Estimates from a network trained on simulations for known or invented materials

ML-r2SCAN run on rhombohedral ScCu8Ga3 (space group R3m, no. 160) finished: elastic tensor component C12 = 99 GPa
ML-r2SCAN+rVV10 run on monoclinic Mn3In8CoCuAg3Te16 (space group C2, no. 5), at 300 K finished: constant-volume heat capacity = 1.24 MJ/(m³ K)
ML-r2SCAN run on Cd3Hg3Sb2O11 (space group P-6) finished: normal-incidence reflectivity from ε∞ = 0.150
ML-r2SCAN+rVV10 run on orthorhombic SrCaCdP2 (space group Cmc2_1, no. 36) finished: c-axis hole effective mass = 0.55 m₀
ML-r2SCAN run on PdSb (space group P4/nmm) finished: spectral width of the indefinite-permittivity range = 0.000 eV
ML-r2SCAN run on Mg3Ag2Zn4 (space group C2/m) finished: N(EF) = 0.256 per eV per atom
ML-r2SCAN run on monoclinic La4Ru2Hf3 (space group C2/m, no. 12) finished: spectral width of the indefinite-permittivity range = 0.000 eV
ML-r2SCAN run on Nd9At2ClO12 (space group Pna21) (remark: 4f levels left out) finished: estimated direct band gap with SOC = 2.83 eV
ML-r2SCAN + SOC run on HfOS (space group C2) finished: r2SCAN-calculated gap including spin-orbit effects = 2.93 eV
ML-r2SCAN run on orthorhombic Zr3V (space group Pmmn, no. 59) finished: absorption cross section per particle volume (C_abs/V) for a small sphere immersed in water, 400 to 700 nm = 12.4 μm²/μm³
ML-r2SCAN run on orthorhombic Ca7CoN6 (space group Pbcn, no. 60) finished: me* along c = 6.8 m₀
ML-r2SCAN run on orthorhombic La2Ir4Al3 (space group Cmce, no. 64) finished: ε2^inter(2 eV) = 21.0
ML-r2SCAN run on monoclinic NaMgAlO3 (space group C2/c, no. 15) finished: constant-volume specific heat capacity at 298 K = 0.884 J g⁻¹ K⁻¹
ML-r2SCAN run on Ba4Cu3ScO9 (space group Pm-3n) finished: vibrational free energy at 100 K = 47.5 meV/atom
ML-HSE06 + SOC run on Al0.1875Ga0.8125As0.9375Sb0.0625/Al0.6875Ga0.3125As on Al0.5625Ga0.4375As(110) finished: estimated bandgap of the second layer = 1.96 eV
ML-HSE06 run on orthorhombic SnNbSi4O11 (space group Pna2_1, no. 33) finished: electronic polarizability = 23.4 Å³ per formula unit